A (3 1 0) slab of Er₃IrH₈ (space group Pm3̄m) was studied in ML-r2SCAN meta-GGA, where its vacuum work function equals 2.9 eV. Within ML-r2SCAN meta-GGA, TcNi₄ (space group I4/m) is found to have a ħω_p of 3.6 eV. Within ML-r2SCAN+rVV10, the potassium fluoride (100)/SrSn (010) interface (remark: this method failed a lab check) is found to have a work of separation of 0.5 J/m^2. UHSeI (space group R3m) was studied in ML-r2SCAN+rVV10, where its conduction-band effective mass equals 5 mₑ. Within ML-r2SCAN with HSE06 band edges, a Li_{Be} center in beryllium selenide (BeSe) (space group F4̄3m) (remark: further charges may be stable) is found to have an E(0/-) - E_VBM of 0.5 eV. the cubic zirconia (110)/copper indium telluride (110) interface was studied in ML-r2SCAN+rVV10 (remark: this method failed a lab check), where its work of separation equals 0.8 J/m^2. Within ML-r2SCAN+rVV10, amorphous Ge33As12Te47Se8 (remark: a learned potential made the glass) is found to have a mass density of 5.2 g/cm3. Zn₉Se₈Cl₂ (space group P4₂/nmc) was studied in ML-HSE06 hybrid DFT, where its estimated energy gap equals 2.5 eV. Within ML-r2SCAN meta-GGA, YAg₄Rh (space group F4̄3m) is found to have a formation energy of -0.2 eV per atom. Within ML-HSE06+D3, Sr₃AlP₃ (space group P6₃/m) (remark: without LO-TO splitting) is found to have a highest optical phonon frequency at Γ of 442 cm⁻¹. NbTiGaC (space group P3̄m1) was studied in ML-r2SCAN meta-GGA, where its shear modulus equals 119 GPa. AgTaO3/Ba0.5Sr0.5Zr0.25Sn0.75O3 on LSAT(001) was studied in an ML model of a dielectric-dependent hybrid + SOC (remark: this method failed a lab check), where its barrier height for holes going from the first layer to the second layer equals 1.3 eV. the BePd–aluminum nitride (0001̄) interface was studied in ML-r2SCAN meta-GGA, where its interfacial energy equals 1.6 J/m^2. amorphous 33.3Ta2O5-42.7GeO2-24TiO2 (mol%) was studied in ML-r2SCAN with HSE06's shift (remark: a learned potential made the glass; this method failed a lab check), where its estimated Tauc optical gap equals 4.6 eV. Within ML-r2SCAN+rVV10, the aluminum (001)–TiSi-terminated Mn5Si3-structured pentatitanium trisilicide (0001) interface (remark: this method failed a lab check) is found to have a work of separation of 2.6 J/m^2. A (1 0 0) slab of ordered Mg₀.₂Hg₀.₈S (space group I4̄m2) (from the bulk band edges) was studied in ML-HSE06 hybrid DFT, where its IP equals 6.2 eV. K₂Y₂Ga₃SnS₁₀ (space group I4̄2m) was studied in ML-r2SCAN+rVV10, where its estimated energy gap equals 0.0 eV. Within ML-r2SCAN meta-GGA, a (1 0 1) slab of lithium sulfide (Li₂S) (space group P2₁2₁2₁) is found to have an IP of 4.8 eV. Within ML-r2SCAN meta-GGA, Na₄Li₂Be₃F₁₂ (space group P1̄) is found to have a bulk modulus of 45 GPa. Within ML-r2SCAN meta-GGA, Ca2Cl2In (space group P4/mbm) is found to have a formation energy of -1.8 eV per atom. Within ML-r2SCAN meta-GGA, LiScMo₂O₈ (space group P3̄m1) is found to have an effective mass of a hole (m*h) of 3.2 mₑ. the Pd₅B₂–InGaP₂ (110) interface was studied in ML-r2SCAN with HSE06 band edges (remark: this method failed a lab check), where its ΦBn equals 0.9 eV. the a-Zr₀.₇Hf₀.₃O₂/Si₃Ge interface was studied in ML-r2SCAN with hybrid band edges (remark: a learned potential made the glass; this method failed a lab check), where its conduction band discontinuity (insulator relative to the semiconductor) equals 1.4 eV. Within ML-r2SCAN+rVV10 with HSE06 band edges, PrMg (100) on top of gallium phosphide (110) (remark: this method failed a lab check; 4f levels left out) is found to have a ΦBn of 1.2 eV. A (101̄0) slab of CsSiBi (space group P6₃mc) was studied in ML-r2SCAN meta-GGA, where its surface energy per unit area equals 0.2 J/m^2. Within ML-r2SCAN, without spin-orbit coupling, over all directions, Ag₄SnGe₃P₄H₁₂I₈La₄ (space group P1) is found to have a conduction-band effective mass of 1.0 mₑ. Y₂CoCN (space group P4/mmm) was studied in ML-r2SCAN meta-GGA, where its ħω_p equals 2.6 eV. Within an ML model of the study of adsorption in HSE06+D4 (starting from r2SCAN+rVV10's structures), a (1 1 0) slab of Ta₂Fe₇Si₈Ni₁₄ (space group Fm3̄m) is found to have an adsorption energy of oxygen from HSE06 with the D4 dispersion correction of -1.8 eV. Within ML-r2SCAN meta-GGA, Co₀.₈₅Sc₀.₀₉Ta₀.₀₆ amorphous alloy (remark: a learned potential made the glass) is found to have a mass density of 8.9 g/cm3. Within ML-r2SCAN+rVV10, the Ge₂ON₂ (110)/cuprous oxide (111) interface (remark: this method failed a lab check) is found to have a work of separation of 1.8 J/m^2. A (0 0 1) slab of Rb₃Gd₃Te₂Se₄O₂₄ (space group P1̄) was studied in ML-r2SCAN meta-GGA, where its surface energy per unit area equals 0.4 J/m^2. Within ML-r2SCAN meta-GGA, a (1 0 1) slab of NbCuSi (space group Pnma) is found to have a surface energy per unit area of 2.3 J/m^2.